ML estimates for real and hypothetical materials (not simulated directly).

ML-HSE06 + SOC run on InxGa1−xSb (x = 0.75)/CdxMg1−xTe (x = 0.6875) heterojunction, (110) orientation, at the in-plane lattice constant of CdTe (remark: this method failed a lab check) finished: hole barrier from In0.75Ga0.25Sb into Cd0.6875Mg0.3125Te = 1.0 eV
ML-r2SCAN run on Pr(HCS2)3 [Cmc21] finished: ΔEf = -0.4 eV atom⁻¹
ML-r2SCAN run on PbRe in contact with a-HfSiO4 (remark: a learned potential made the glass; this method failed a lab check) finished: effective work function = 4.3 eV
ML-r2SCAN run on ZnO (000-1) with a Nb3Ga overlayer finished: interface energy E_int = -1.5 J m-2
ML-r2SCAN run on Ga15Sn9O32 [C2/m, monoclinic], neutral point defect V(O), O-rich limit finished: formation enthalpy = 3.1 eV
ML-HSE06 + SOC run on Hg0.6875Zn0.3125Se0.125Te0.875/MgSe1−xTex (x = 0.75) heterojunction, (001) orientation, at the in-plane lattice constant of CdTe (remark: this method failed a lab check) finished: electron barrier from Hg0.6875Zn0.3125Se0.125Te0.875 into MgSe0.25Te0.75 = 1.6 eV
ML-r²SCAN+rVV10 with HSE06 band edges run on Cmcm CaAg (001) on a P4_2/mnm MgF2 (101) substrate (remark: this method failed a lab check) finished: n-type SBH = 2.0 eV
ML-r2SCAN run on YHfGa2TeS [Cc] (remark: without LO-TO splitting) finished: ω_max(Γ) = 310 cm-1
ML-r2SCAN run on GaB26As27(311) slab [F-43m, cubic], from the bulk band edges finished: ionisation energy = 5.0 eV
ML-r2SCAN run on PtSe [R-3m], (0001) surface finished: DFT-r2SCAN adsorption energy of atomic hydrogen = 0.4 eV
ML-r2SCAN run on TbCr6Ge6 [P6/mmm] finished: ΔEf = -0.2 eV atom⁻¹
ML-r²SCAN+rVV10 run on Re3TcC2(100) slab [Pmn2_1, orthorhombic] finished: vacuum work function = 5.0 eV
ML-r2SCAN run on Ca2NdTaO6 [P2_1/c, monoclinic] finished: ion-clamped dielectric constant = 4.1
ML-r²SCAN+rVV10 with HSE06 band edges run on Pm-3m RbCaF3(100) on I-4 Cu2ZnSnS4(001) finished: hole barrier from RbCaF3 into Cu2ZnSnS4 = -4.4 eV
ML-HSE06 run on ordered YIn1.5Ga1.5 [Pmmn, orthorhombic] finished: estimated band-gap energy = 0.0 eV
ML-r²SCAN+rVV10 run on Pd (111) in contact with Ta2C (0001) (remark: this method failed a lab check) finished: separation work = 5.6 J m-2
ML-r2SCAN run on MnRhSn [Pm, monoclinic] finished: bulk modulus B = 124 GPa
ML-r2SCAN run on Lu2ScSi2 [Cmcm, orthorhombic] finished: ΔEf = -0.7 eV atom⁻¹
an ML model of a learned potential run on Ge0.29As0.21S0.5 glass finished: density = 3.3 g/cm³
ML-r²SCAN+U run on Mn2InSbO6 [P1, triclinic] finished: ΔEf = -1.9 eV atom⁻¹
ML-r²SCAN+rVV10 with HSE06 band edges run on P-3m1 Ta2C (01-11) on a F-43m Li2AgSb (110) substrate, fit 2 (remark: this method failed a lab check) finished: n-type SBH = 0.7 eV
ML-PBEsol run on NbIr6Sn6 [P2/c, monoclinic] finished: intrinsic resistivity at 300 K = 48 micro-ohm cm
ML-r2SCAN run on Ho2Ni2Cu(123) slab [Immm, orthorhombic] finished: vacuum work function = 3.4 eV
ML-r2SCAN run on Sc3Co2Ga4 [C2/m, monoclinic] finished: intrinsic resistivity at 300 K = 67 micro-ohm cm
ML-r2SCAN run on Zr3RhPt2Al3 [P-62m, hexagonal] finished: ΔEf = -1.1 eV atom⁻¹
ML-r²SCAN+rVV10 run on Ta0.78Si0.15Ti0.07O2.39 glass (remark: a learned potential made the glass) finished: E = 88 GPa
ML-r²SCAN+rVV10 run on Pm-3m PbTiO3 (110) deposited on Fm-3m Mg2Ge (111) (remark: this method failed a lab check) finished: ideal work of separation (W_sep) = 1.2 J m-2
ML-r²SCAN+rVV10 run on F-43m CdS (100) deposited on P6_3/m C3N4 (10-10) (remark: this method failed a lab check) finished: ideal work of separation (W_sep) = 0.8 J m-2
ML-r2SCAN run on La2Mn6AlZn3Ge6 [Pmmm, orthorhombic] finished: ΔEf = -0.4 eV atom⁻¹
ML-r2SCAN run on Co3In(100) slab [Pm-3m, cubic] finished: DFT-r2SCAN NH3 adsorption energy = -0.6 eV
ML-r²SCAN+U run on Mn2Al2O7 [Fd-3m, cubic] finished: mh* = 2.7 mₑ
ML-r2SCAN run on Rb2La2IrO7 [R-3c], (11-20) surface finished: surface energy per unit area = 0.7 J m-2